Estimated by a model fitted to DFT

At the estimated hybrid DFT (HSE06) level, a C–Li defect pair (C_O–Li_Zr) in zircon (ZrSiO4) shows a pair binding energy (isolated defects minus complex) for C_O^2+ + Li_Zr^3- → (C_O–Li_Zr)^- of 3.29 eV.
At the surrogate hybrid DFT (HSE06) level, P on N's site next to Y on Al's site in wurtzite AlN (P63mc) (remark: shallow levels aren't counted) shows an ε(+/2+) − Ev of 0.91 eV.